Rough figures, taken from calculations and perturbed at random

With approximate DFT-HSE06, we obtain for the (P_Si + Oᵢ) complex in elemental silicon a binding energy (neutral defects, energy released on pairing) of 0.66 eV.